Calculated results with some random noise added

Y2O3, P in interstitial configuration, q = +5, bixbyite | approximate HSE06 (remark: r2SCAN's barrier changed by -0.50 eV from the smaller supercell to the larger, so it may not be converged in the cell's size) | diffusion barrier (in all three dimensions): 2.72 eV
Sc2O3 [Ia-3], B on Sc moving with a neighbouring V_Sc carrying total charge -3, bixbyite | approximate r2SCAN | diffusion barrier (in all three dimensions): 2.96 eV
3C-SiC, interstitial In atoms [+3] | approximate r2SCAN | diffusion barrier (in all three dimensions): 3.38 eV
AlN, Ga on interstitial sites carrying total charge +1, wurtzite | approximate r2SCAN | migration barrier (within the (0 0 1) plane): 0.63 eV
zinc-blende GaSb, Ga-site Ca with an adjacent Ga vacancy, q = -4 | approximate r2SCAN (remark: The guest and the vacancy have formal charges of one sign, so they may repel, and be kept together only by the definition) | migration barrier (in all three dimensions): 2.15 eV
BAs, diffusing Li interstitials in charge state +1, zinc-blende | approximate HSE06 | migration barrier (in all three dimensions): 1.66 eV
Al2O3 [C2/m], Al-site In with an adjacent Al vacancy with charge -3, θ-phase | approximate HSE06 | long-range migration barrier (along [0 1 0]): 2.35 eV
SnO, vacancy-mediated N_O (V_O partner), q = +1, tetragonal | approximate HSE06 | rate-limiting migration barrier (within the (0 0 1) plane): 1.33 eV
TiSi2 [Fddd], B_int, C54 | approximate r2SCAN | long-range migration barrier (along [1 1 0]): 1.9 eV
BN, diffusing Ge interstitials in charge state 0, zinc-blende | approximate HSE06 | rate-limiting migration barrier (in all three dimensions): 5.79 eV
SiO2 [P3221], H atom at an interstitial site in the -1 charge state, α-quartz | approximate r2SCAN | long-range migration barrier (along [0 0 1]): 0.03 eV
WS2 [P63/mmc], Mo(i) carrying total charge 0, bulk 2H | approximate r2SCAN (remark: r2SCAN's barrier changed by -0.24 eV from the smaller supercell to the larger, so it may not be converged in the cell's size; In r2SCAN, at the lowest form or the saddle, the supercell's whole layers have slid past each other by 0.3 Å, which one atom in a real crystal can't cause, so the real barrier may differ) | migration barrier (within the (0 0 1) plane): 0.32 eV
TiO2 [P42/mnm], P on interstitial sites with charge +5, rutile | approximate r2SCAN (remark: In r2SCAN a form with the displaced host atom further from the guest, or the host further rearranged, lies up to 0.5 eV below the lowest compact form) | rate-limiting migration barrier (along [0 0 1]): 0.49 eV
zinc-blende InP, Si_In with a neighbouring V_In [-2] | approximate r2SCAN | migration barrier (in all three dimensions): 2.95 eV
HfZrO4, interstitial Ga, q = +1, ordered ferroelectric | approximate HSE06 | migration barrier (along [1 0 0]): 1.76 eV
β-Ga2O3, interstitial vanadium diffusion, +3 charge state, unpaired electrons: 2 | approximate HSE06 (remark: In r2SCAN a form with the displaced host atom further from the guest, or the host further rearranged, lies up to 0.2 eV below the lowest compact form) | migration energy barrier along the [0 0 1] direction: 0.6 eV